Within ML-HSE, V5Te3O20 in P1 is found to have an electronic dielectric constant of 4.68.